Values estimated by a neural network for possibly hypothetical materials (not first-principles results).

At the ML-DFT (r2SCAN) level, the (31-1) facet of NbFeAu$_{7}$Al in No. 8 shows a meta-GGA (r2SCAN) adsorption energy for *H of -0.30 eV.

At the ML-RPBE level, the (110) facet of Nb$_{3}$AuAl in No. 198 shows an E$_{ads}$(O) from RPBE of -2.09 eV.

According to ML-RPBE, the (0001) surface of Tb2Tc3In in R-3m has an E$_{ads}$(H) from RPBE of -0.57 eV.

According to an ML model of the study of adsorption in HSE06+D4 (starting from r2SCAN's structures), the (11-20) facet of TaV$_{2}$S$_{3}$ in No. 174 has an O adsorption energy (HSE06+D4) of -1.84 eV.